Predictions of a model fitted to DFT for possibly hypothetical materials (not first-principles results):

Compound & Symmetry & Case & Functional & Remark & ε(0/+) − Ev [eV] \\
\hline
InN & F-43m & Zr on In's site & ML-HSE & further charges may be stable & 0.48 \\
Ra4Y5AgCl2O12 & P4/nmm & interstitial O & ML-HSE & further charges may be stable & 0.41 \\